At the ML-DFT-r2SCAN level, SrAg<sub>3</sub>Sn (space group I4mm, tetragonal) shows a plasma energy ħω_p of 4.50 eV. According to ML-DFT-r2SCAN, Ti2CoAl (space group I4/mmm) has a plasma energy ħω_p of 2.60 eV. According to ML-DFT-r2SCAN, BaLaRh (space group R-3m, rhombohedral) has a plasma energy ħω_p of 2.32 eV. At the ML-DFT-r2SCAN level, MgAuIr2 (space group Pmmn) shows a plasma energy ħω_p of 4.41 eV. At the ML-DFT-r2SCAN level, Sr<sub>2</sub>Rh<sub>3</sub>SSn<sub>4</sub> (space group P-4m2, tetragonal) shows a plasma energy ħω_p of 3.84 eV. According to ML-r²SCAN+rVV10, Zr4As2PTe (space group P2/m) has a plasma energy ħω_p of 3.84 eV. According to ML-DFT-r2SCAN, ScHf<sub>3</sub>Co<sub>4</sub> (space group R-3m, rhombohedral) has a plasma energy ħω_p of 4.21 eV. According to ML-DFT-r2SCAN, Ba<sub>4</sub>AmO<sub>5</sub> (space group P1, triclinic) has a plasma energy ħω_p of 0.51 eV.